| Crystal | Space group | Theory | Remark | Result |
|---|---|---|---|---|
| amorphous Ti49Ta34Cr17 oxynitride with 50% N | - | ML-r2SCAN+rVV10 | a learned potential made the glass | avg. CN of cations 5.2 |
| trigonal CsTlNpF6 (cesium thallium neptunium fluoride) | P312 | ML-r2SCAN shifted to the HSE06 gap | - | photon energy hν at the 1 per micron onset of direct absorption 6.1 eV |